{"formula": "Mg2CoGa8", "sg": "No. 123", "xc": "ML-DFT-r2SCAN", "imaginary part of the dielectric constant due to interband transitions at 1.25 eV": 59.4}
{"formula": "La2Fe2Pd8Au", "sg": "P3m1", "xc": "ML-DFT-r2SCAN", "imaginary part of the dielectric constant due to interband transitions at 1.25 eV": 32.4}
{"formula": "SrCa2Ga", "sg": "No. 62", "xc": "ML-DFT-r2SCAN", "imaginary part of the dielectric constant due to interband transitions at 1.25 eV": 25.2}
{"formula": "LaRh3Pt2", "sg": "No. 191", "xc": "ML-DFT-r2SCAN", "imaginary part of the dielectric constant due to interband transitions at 1.25 eV": 43.8}
{"formula": "Ca3Ti2Rh4", "sg": "No. 12", "xc": "ML-DFT-r2SCAN", "imaginary part of the dielectric constant due to interband transitions at 1.25 eV": 23.4}
{"formula": "Pt2GeSi", "sg": "No. 11", "xc": "ML-DFT-r2SCAN", "imaginary part of the dielectric constant due to interband transitions at 1.25 eV": 15.8}
{"formula": "TiHf5Pt2", "sg": "No. 115", "xc": "ML-DFT-r2SCAN", "imaginary part of the dielectric constant due to interband transitions at 1.25 eV": 36.7}
{"formula": "NiAgSb4", "sg": "No. 14", "xc": "ML-DFT-r2SCAN", "imaginary part of the dielectric constant due to interband transitions at 1.25 eV": 46.9}
{"formula": "Lu2AgZn", "sg": "No. 225", "xc": "ML-DFT-r2SCAN", "imaginary part of the dielectric constant due to interband transitions at 1.25 eV": 13.3}
{"formula": "Mg2Pd3Al2", "sg": "No. 166", "xc": "ML-DFT-r2SCAN", "imaginary part of the dielectric constant due to interband transitions at 1.25 eV": 26.3}
{"formula": "La7Zn3Cu2Ni2Sn9", "sg": "No. 25", "xc": "ML-DFT-r2SCAN", "imaginary part of the dielectric constant due to interband transitions at 1.25 eV": 22.8}
{"formula": "Mg4Pt7Si6", "sg": "No. 229", "xc": "ML-DFT-r2SCAN", "imaginary part of the dielectric constant due to interband transitions at 1.25 eV": 17.9}